Compound & Symmetry & Method & Stiffness coefficient c$_{13}$ [GPa] \\
\hline
Sn$_2$H$_{15}$C$_{17}$OF$_{19}$ & P$\bar{1}$ & ML-r²SCAN+rVV10 & 9 \\
MoWSi & P$\bar{6}$2m & ML-r²SCAN & 203 \\
Ru$_3$Ni$_4$ & R$\bar{3}$ & ML-r²SCAN & 160 \\
Er2OS2 & P21/c & ML-r²SCAN & 67 \\
Mg4AuGa3 & P4/mmm & ML-r²SCAN & 57 \\
Nb$_7$C$_2$ & Pmn2$_1$ & ML-r²SCAN & 150 \\
Ni$_2$Y$_2$Ge & Immm & ML-r²SCAN & 78 \\
zinc selenate & I$\bar{4}$ & ML-r²SCAN & 15 \\
strontium metaborate & R3c & ML-r²SCAN & 40 \\
Ti$_6$CP$_2$ & P$\bar{6}$2m & ML-r²SCAN & 107 \\
IrAuZn$_2$Ba & I4mm & ML-r²SCAN & 67 \\
RhPdTi$_2$Sb$_2$ & R3m & ML-r²SCAN & 103 \\